Values estimated by a neural network for materials that may not exist (not first-principles results).

* tetragonal Sc4Zn3In2Pd6 in P4/mnc: ML-r2SCAN predicted electronic band gap 0.0 eV
* triclinic Ti2Nb in P-1: ML-r2SCAN predicted electronic band gap 0.0 eV
* Mn2O3(OH) in Pm: ML-r2SCAN+U predicted electronic band gap 1.0 eV
* orthorhombic H18C12O7 in Pmmm: ML-r2SCAN+rVV10 predicted electronic band gap 3.4 eV
* monoclinic Sc5Ni2Ag in C2: ML-r2SCAN predicted electronic band gap 0.0 eV
* monoclinic Ca6MgGe2 in C2/m: ML-r2SCAN+rVV10 predicted electronic band gap 0.0 eV
* Hf3Co8In in P3m1: ML-r2SCAN predicted electronic band gap 0.0 eV
* triclinic tricopper diborate in P-1: ML-r2SCAN+U+rVV10 predicted electronic band gap 1.9 eV
* Np2NiIr3 in R-3m: ML-r2SCAN predicted electronic band gap 0.0 eV
* monoclinic Ca3Ag2Zn4 in C2/m: ML-r2SCAN predicted electronic band gap 0.0 eV
* monoclinic CeVO4F in C2/m: ML-r2SCAN+U predicted electronic band gap 1.9 eV
* trigonal Hf36Sn18SbP17 in P-3m1: ML-r2SCAN predicted electronic band gap 0.0 eV
* monoclinic ordered Zr0.125Hf0.875O2 in Cm: ML-r2SCAN+rVV10 predicted electronic band gap 4.8 eV
* C11H14N3O5As in P-1: ML-r2SCAN+rVV10 predicted electronic band gap 3.0 eV
* orthorhombic La2PrP3 in Amm2: ML-r2SCAN+rVV10 (remark: 4f levels left out) predicted electronic band gap 0.0 eV
* tetragonal Sr2TiNbS6 in P4/mmm: ML-r2SCAN predicted electronic band gap 0.0 eV